ordered In0.5Ga0.5Ag2BS4 [P3]
functional: ML-r2SCAN
low-frequency dielectric constant: 10.2

Ca2Ba2As2O [I4/mmm]
functional: ML-r2SCAN and r2SCAN+rVV10
low-frequency dielectric constant: 20.3